Properties predicted by machine learning for materials that may not exist

Crystal & Symmetry & Case & Functional & Ionization potential [eV] \\
\hline
C3H4N8O4 & P6_3, No. 173 & (10-10)-oriented surface, from the bulk band edges & ML-r²SCAN & 7.28 \\
Sn2GeF8 & C2/m, No. 12 & (100)-oriented surface, from the bulk band edges & ML-r²SCAN & 6.71 \\
Sr2SnSe2S2 & Cmc2_1, No. 36 & (110)-oriented surface, from the bulk band edges & ML-HSE & 6.30 \\
SrBiO(AsO4) & P-1, No. 2 & (011)-oriented surface, from the bulk band edges & ML-HSE & 6.63 \\
ScCrS3 & Pnma & (001) surface, from the bulk band edges & ML-HSE & 6.50 \\
Sr3As2S6 & C2/c, No. 15 & (10-2)-oriented surface, from the bulk band edges & ML-HSE & 5.17 \\
LaTiTaO6 & P-31m, No. 162 & (11-21)-oriented surface, from the bulk band edges & ML-r²SCAN & 7.29 \\
KLaSiS4 & P2_1, No. 4 & (10-1)-oriented surface, from the bulk band edges & ML-r²SCAN+rVV10 & 5.27 \\
SbCl3F2 & I4 & (101) surface, from the bulk band edges & ML-HSE & 9.41 \\
Sr2MgAlB3O9 & P63/m & (10-10) surface, from the bulk band edges & ML-r²SCAN & 6.81 \\
ScCuS3 & P4bm, No. 100 & (001)-oriented surface, from the bulk band edges & ML-HSE & 6.19 \\
Y2Fe3PS3 & P2_1, No. 4 & (110)-oriented surface, from the bulk band edges & ML-HSE & 4.37 \\
C3H10N2O2 & Pna2_1, No. 33 & (210)-oriented surface, from the bulk band edges & ML-r²SCAN+rVV10 & 6.03 \\
MgZnBe2Te4 & Pc, No. 7 & (010)-oriented surface, from the bulk band edges & ML-HSE & 5.77 \\
BiAgMgTe3 & P2_1/m, No. 11 & (100)-oriented surface, from the bulk band edges & ML-r²SCAN & 4.94 \\
Sn2GeSe2S & Cmc2_1, No. 36 & (110)-oriented surface, from the bulk band edges & ML-HSE & 5.11 \\
YNbON2 & Pmc21 & (011) surface, from the bulk band edges & ML-r²SCAN & 5.08 \\
RaZr3O8 & Iba2, No. 45 & (110)-oriented surface, from the bulk band edges & ML-r²SCAN+U & 5.24 \\
Pb4(P2S6)3 & C2/m, No. 12 & (001)-oriented surface, from the bulk band edges & ML-HSE & 6.48 \\
Al2Bi2Mo2S2O5 & Pmn2_1, No. 31 & (010)-oriented surface, from the bulk band edges & ML-r²SCAN & 4.67 \\
H16C16SBr2O7 & P2_1, No. 4 & (011)-oriented surface, from the bulk band edges & ML-r²SCAN & 6.10 \\
Ba3La2O6 & I4/mmm, No. 139 & (101)-oriented surface, from the bulk band edges & ML-HSE & 4.38 \\
Mg2SrO3 & P-3m1 & (10-11) surface, from the bulk band edges & ML-HSE & 4.47 \\
W(AsO4)F & C2/c & (201) surface, from the bulk band edges & ML-r²SCAN+U & 8.66 \\